Estimates, from a fitted model

For each compound: ML-estimated lattice thermal conductivity [W/(m K)]; ML-estimated volume per atom [Å³ per atom]; ML-estimated bulk modulus [GPa]; ML-estimated thermal conductivity k [W/(m K)]; ML-estimated formation enthalpy [eV atom⁻¹]
Ba0.97Cr0.03Cu2Te2: 0.64, 25.5, 46, 0.67, -0.83
Cd0.93Be0.07N2: 3.78, 15.13, 63, 3.94, 0.27
EuNd2P2: 3.46, 27.5, 55, 3.38, -1.43
YCrS3: 3.25, 18.64, 90, 1.93, -1.62
GaSiTe3: 1.46, 29.6, 33, 1.06, -0.30
Na4Sb6Ge: 0.53, 30.2, 23, 0.90, -0.28
FeNiGe6: 3.03, 15.89, 110, 11.6, -0.10
Al4Co: 3.21, 14.90, 110, 22.1, -0.32
Bi0.16Sb1.84Te3: 1.03, 32.1, 37, 1.18, -0.13
Ce2TeOs: 2.55, 27.5, 66, 1.52, -0.89
CrGePd3: 1.98, 14.67, 150, 10.5, -0.37
ScInPd: 3.84, 19.22, 100, 15.7, -0.82
HoSi2Pt2: 5.6, 16.82, 170, 21.8, -1.07